Values estimated by a neural network for known or invented materials (not simulated directly):

Q: What does ML-r2SCAN+rVV10 give for amorphous La-doped HfO$_{2}$ (13 cation % La) (remark: a learned potential made the glass)?
A: The Young's modulus E is 137 GPa.

Q: What does ML-r2SCAN+rVV10 give for amorphous indium-selenium-sulfur (6 at.% In, 77 at.% Se and 17 at.% S) (remark: a learned potential made the glass)?
A: The Young's modulus E is 13 GPa.

Task: estimate the ML-r2SCAN+rVV10 result for amorphous Zr$_{18.3}$Hf$_{17.6}$O$_{48.7}$N$_{15.4}$ (remark: a learned potential made the glass).
Answer: Young's modulus E 153 GPa

Task: estimate the ML-r2SCAN+rVV10 result for amorphous La-Zr-Hf-Ti-O (cation ratio La:Zr:Hf:Ti = 58:18:13:11) (remark: a learned potential made the glass).
Answer: Young's modulus E 98 GPa

Q: What does ML-r2SCAN+rVV10 give for amorphous silicon-antimony-tellurium (19 at.% Si, 7 at.% Sb and 74 at.% Te) (remark: a learned potential made the glass)?
A: The Young's modulus E is 17 GPa.

Q: What does ML-r2SCAN give for titanium-cobalt-tantalum glass (42 at.% Ti, 32 at.% Co and 26 at.% Ta) (remark: a learned potential made the glass; the modulus is about 15% above a fully relaxed glass's)?
A: The Young's modulus E is 116 GPa.

Q: What does ML-r2SCAN+rVV10 give for amorphous Mg80Ti20 oxide (remark: a learned potential made the glass)?
A: The Young's modulus E is 123 GPa.

Q: What does ML-r2SCAN give for amorphous zirconium-germanium-boron (55 at.% Zr, 19 at.% Ge and 26 at.% B) (remark: a learned potential made the glass; the modulus is about 15% above a fully relaxed glass's)?
A: The Young's modulus E is 129 GPa.

Task: estimate the ML-r2SCAN+rVV10 result for amorphous Sb19Se8Te56S17 (remark: a learned potential made the glass).
Answer: Young's modulus E 20 GPa

Q: What does ML-r2SCAN+rVV10 give for amorphous Hf$_{19.9}$Al$_{12}$La$_{9.5}$O$_{31.6}$N$_{26.9}$ (remark: a learned potential made the glass)?
A: The Young's modulus E is 129 GPa.

Task: estimate the ML-r2SCAN+rVV10 result for amorphous silicon-antimony-tellurium-selenium (7 at.% Si, 13 at.% Sb, 77 at.% Te and 3 at.% Se) (remark: a learned potential made the glass).
Answer: Young's modulus E 19 GPa

Q: What does ML-r2SCAN+rVV10 give for amorphous (Si$_{0.64}$Zr$_{0.21}$Ge$_{0.15}$)O$_{2}$ (remark: a learned potential made the glass)?
A: The Young's modulus E is 64 GPa.

Task: estimate the ML-r2SCAN+rVV10 result for amorphous Zn-W-Si-Ga-O (cation ratio Zn:W:Si:Ga = 55:25:17:3) (remark: a learned potential made the glass).
Answer: Young's modulus E 61 GPa

Q: What does ML-r2SCAN+rVV10 give for amorphous Zn-Al-Si-Sn-O (cation ratio Zn:Al:Si:Sn = 59:20:14:7) (remark: a learned potential made the glass)?
A: The Young's modulus E is 100 GPa.

Task: estimate the ML-r2SCAN result for amorphous Ge73W27 (remark: a learned potential made the glass; the modulus is about 15% above a fully relaxed glass's).
Answer: Young's modulus E 97 GPa

Q: What does ML-r2SCAN+rVV10 give for amorphous Pb-doped TiO$_{2}$ (18 cation % Pb) (remark: a learned potential made the glass)?
A: The Young's modulus E is 94 GPa.